{"formula": "GaAs (100)/PdS (001) interface", "xc": "ML-r2SCAN+rVV10", "remark": "this method failed a lab check", "work of separation [J/m²]": 1.58}
{"formula": "I4/mcm Ta2B(101) on Fm-3m NaBr(110)", "xc": "ML-r2SCAN+rVV10", "remark": "this method failed a lab check", "work of separation [J/m²]": 0.89}
{"formula": "P6/mmm YSi2(11-20) on Pa-3 PtP2(100)", "xc": "ML-r2SCAN+rVV10", "remark": "this method failed a lab check", "work of separation [J/m²]": 1.88}
{"formula": "CuAlS2 (101)/GdGaO3 (100) interface", "xc": "ML-r2SCAN+rVV10", "remark": "this method failed a lab check", "work of separation [J/m²]": 1.51}
{"formula": "ZrSi2 (001)/LaNbO4 (110) interface, coincidence cell 2", "xc": "ML-r2SCAN+rVV10", "remark": "this method failed a lab check", "work of separation [J/m²]": 0.92}
{"formula": "Fm-3m CaO(100) on Fm-3m TiC(100), fit 2", "xc": "ML-r2SCAN+rVV10", "remark": "this method failed a lab check", "work of separation [J/m²]": 0.78}
{"formula": "Sc2Si2O7 (010)/MoSe2 (0001) interface", "xc": "ML-r2SCAN+rVV10", "remark": "this method failed a lab check", "work of separation [J/m²]": 0.42}
{"formula": "RhTe (10-11)/Ba2HfS4 (001) interface", "xc": "ML-r2SCAN+rVV10", "remark": "this method failed a lab check", "work of separation [J/m²]": 0.83}
{"formula": "AuSn (10-10)/In4Se3 (010) interface", "xc": "ML-r2SCAN+rVV10", "remark": "this method failed a lab check", "work of separation [J/m²]": 0.48}
{"formula": "Y3Ge4 (001)/NaTmS2 (0001) interface", "xc": "ML-r2SCAN+rVV10", "remark": "this method failed a lab check", "work of separation [J/m²]": 0.76}
{"formula": "Fm-3m TiC(100) on P63/mmc NiSb(10-10), fit 2", "xc": "ML-r2SCAN+rVV10", "remark": "this method failed a lab check", "work of separation [J/m²]": 1.05}
{"formula": "P-6c2 BaTiSi3O9(0001) on P63/mmc Ti2AlN(0001)", "xc": "ML-r2SCAN+rVV10", "remark": "this method failed a lab check", "work of separation [J/m²]": 3.50}
{"formula": "Tm (0001)/NaF (100) interface", "xc": "ML-r2SCAN+rVV10", "remark": "this method failed a lab check", "work of separation [J/m²]": 0.55}
{"formula": "PrPt2 (100)/MgS (100) interface", "xc": "ML-r2SCAN+rVV10", "remark": "this method failed a lab check", "work of separation [J/m²]": 1.14}
{"formula": "rhombohedral Ga2O3 (0001)/Ho2O2Se (0001) interface", "xc": "ML-r2SCAN+rVV10", "remark": "this method failed a lab check", "work of separation [J/m²]": 1.40}
{"formula": "AuSn (10-11)/Ba2SnO4 (001) interface", "xc": "ML-r2SCAN+rVV10", "remark": "this method failed a lab check", "work of separation [J/m²]": 0.86}
{"formula": "Pbam Y4C5(110) on Fm-3m TaN(100), fit 2", "xc": "ML-r2SCAN+rVV10", "remark": "this method failed a lab check", "work of separation [J/m²]": 1.84}
{"formula": "Ti8C5 (01-12)/rhombohedral Al2O3 (0001) interface", "xc": "ML-r2SCAN+rVV10", "remark": "this method failed a lab check", "work of separation [J/m²]": 2.10}
{"formula": "Mo2GaC (0001)/V2MoO8 (010) interface", "xc": "ML-r2SCAN+rVV10", "remark": "this method failed a lab check", "work of separation [J/m²]": 3.33}
{"formula": "Pt (100)/SiGe (110) interface", "xc": "ML-r2SCAN+rVV10", "remark": "this method failed a lab check", "work of separation [J/m²]": 4.58}
{"formula": "Fm-3m CaO(100) on Pnma Ca2GeO4(010)", "xc": "ML-r2SCAN+rVV10", "remark": "this method failed a lab check", "work of separation [J/m²]": 0.92}
{"formula": "NbSb2 (10-1)/Ta3N5 (001) interface", "xc": "ML-r2SCAN+rVV10", "remark": "this method failed a lab check", "work of separation [J/m²]": 0.77}
{"formula": "Pmn21 TaIrTe4(001) on Cmcm TiSi2(010)", "xc": "ML-r2SCAN+rVV10", "remark": "this method failed a lab check", "work of separation [J/m²]": 1.16}
{"formula": "Ir (100)/AlGaAs2 (001) [zincblende (100)] interface", "xc": "ML-r2SCAN+rVV10", "remark": "this method failed a lab check", "work of separation [J/m²]": 3.14}
{"formula": "Fe (110)/CuAu3 (111) interface", "xc": "ML-r2SCAN+rVV10", "remark": "this method failed a lab check", "work of separation [J/m²]": 3.63}
{"formula": "F-43m InP(110) on Pnma LaLuO3(001)", "xc": "ML-r2SCAN+rVV10", "remark": "this method failed a lab check", "work of separation [J/m²]": 1.49}
{"formula": "Ru (0001)/Ga2AsP (112) [zincblende (110)] interface", "xc": "ML-r2SCAN+rVV10", "remark": "this method failed a lab check", "work of separation [J/m²]": 2.89}
{"formula": "Nb4O5 (100)/Ge2Sb2Te5 (0001) interface", "xc": "ML-r2SCAN+rVV10", "remark": "this method failed a lab check", "work of separation [J/m²]": 1.72}
{"formula": "MgB2 (10-11)/LuNbO4 (110) interface", "xc": "ML-r2SCAN+rVV10", "remark": "this method failed a lab check", "work of separation [J/m²]": 1.38}
{"formula": "Cmcm CaAg(010) on R-3m GeSb2Te4(0001)", "xc": "ML-r2SCAN+rVV10", "remark": "this method failed a lab check", "work of separation [J/m²]": 1.07}
{"formula": "LiPd (0001)/GaPO4 (10-10) interface, coincidence cell 3", "xc": "ML-r2SCAN+rVV10", "remark": "this method failed a lab check", "work of separation [J/m²]": 1.87}
{"formula": "I4/m Ti5Se4(100) on F-43m GaP(100)", "xc": "ML-r2SCAN+rVV10", "remark": "this method failed a lab check", "work of separation [J/m²]": 0.87}